Approximate values from a learned model for possibly hypothetical materials (not first-principles results)

1L-phosphorene contacted by Fe(100) by ML-r²SCAN+rVV10 → unrelaxed W_sep 4.48 J/m^2
orthorhombic RbS3 [Aea2, no. 41], nitrogen-on-sulfur substitution by ML-HSE06 (remark: further charges may be stable) → acceptor ionization energy (0/-1) 1.56 eV